At the ML-r2SCAN+rVV10 level, MgPt(102) surface (space group Pnma, No. 62) shows a vacuum work function of 4.16 eV.
According to ML-r2SCAN+rVV10, the (100) surface of CuS2 (space group Pa-3) has a vacuum work function of 5.32 eV.
At the ML-r²SCAN level, BiNb5PdSeTe4(411) surface (space group I4122, No. 98) shows a vacuum work function of 4.42 eV.
At the ML-r²SCAN level, Cu5Sn(151) surface (space group Cmmm, No. 65) shows a vacuum work function of 4.58 eV.
At the ML-r2SCAN+rVV10 level, IPPtSr2(01-11) surface (space group P3m1, No. 156) shows a vacuum work function of 3.12 eV.
According to ML-r2SCAN+rVV10, the (10-1) surface of Sn6Te5 (space group C2/m) has a vacuum work function of 4.16 eV.
According to ML-r²SCAN, AgPdZn4(100) surface (space group Cmmm, No. 65) has a vacuum work function of 4.53 eV.
According to ML-r²SCAN, Ag2PtSc13Si10Zn4(110) surface (space group P4/mbm, No. 127) has a vacuum work function of 3.90 eV.
At the ML-r²SCAN level, Ir3O8(011) surface (space group P21/c, No. 14) shows a vacuum work function of 6.60 eV.
At the ML-r²SCAN level, the (112) surface of BTi2As (space group I-4m2) shows a vacuum work function of 3.90 eV.
According to ML-r2SCAN+rVV10, CuKLaTe4(001) surface (space group P4/nmm, No. 129) has a vacuum work function of 2.65 eV.
According to ML-r2SCAN+rVV10, the (10-10) surface of Sc10Sn2S3O5 (space group P63/mmc) has a vacuum work function of 3.23 eV.
According to ML-r²SCAN, Co5Ga4Rh(10-14) surface (space group R-3m, No. 166) has a vacuum work function of 4.57 eV.
At the ML-r²SCAN level, Ag3Au3Dy3Li3Zn4(10-14) surface (space group P-3m1, No. 164) shows a vacuum work function of 3.46 eV.
According to ML-r²SCAN, Sc5Si6Y5(102) surface (space group Amm2, No. 38) has a vacuum work function of 3.39 eV.
At the ML-r²SCAN level, ordered YMg0.8Zn0.2(001) surface (space group P4/mmm, No. 123) shows a vacuum work function of 3.31 eV.
At the ML-r²SCAN level, LuN3Zr2(001) surface (space group Immm, No. 71) shows a vacuum work function of 1.84 eV.
According to ML-r²SCAN, CrFeMn2(211) surface (space group Fm-3m, No. 225) has a vacuum work function of 3.94 eV.
At the ML-r2SCAN+rVV10 level, Ag2BaCu2(103) surface (space group P4/nmm, No. 129) shows a vacuum work function of 3.17 eV.
At the ML-r²SCAN level, NNi3Sn(111) surface (space group Pm-3m, No. 221) shows a vacuum work function of 4.90 eV.
According to ML-r²SCAN, N4Sc6Zn(130) surface (space group Cmcm, No. 63) has a vacuum work function of 2.97 eV.
According to ML-r²SCAN, Cu4Ge(312) surface (space group I4/m, No. 87) has a vacuum work function of 4.61 eV.
According to ML-r2SCAN+rVV10, the (101) surface of HfVP (space group Pnma) has a vacuum work function of 3.82 eV.
According to ML-r²SCAN, the (010) surface of VPd2Pt6 (space group Imm2) has a vacuum work function of 5.31 eV.
At the ML-r²SCAN level, HfN2Sc(10-17) surface (space group R-3m, No. 166) shows a vacuum work function of 2.68 eV.
According to ML-r²SCAN, Ca2PPd(001) surface (space group P21/m, No. 11) has a vacuum work function of 2.21 eV.
According to ML-r²SCAN, the (10-1) surface of Zr6Rh2N (space group C2/m) has a vacuum work function of 3.70 eV.
At the ML-r²SCAN level, B2RhRu2Y(10-1) surface (space group Cmmm, No. 65) shows a vacuum work function of 3.92 eV.
At the ML-r²SCAN level, NiZr(310) surface (space group Pm-3m, No. 221) shows a vacuum work function of 3.67 eV.
According to ML-r2SCAN+rVV10, the (210) surface of Sr3HgMg (space group Pm-3m) has a vacuum work function of 2.80 eV.
At the ML-r²SCAN level, the (101) surface of Sc2Ti2N3 (space group C2/m) shows a vacuum work function of 2.94 eV.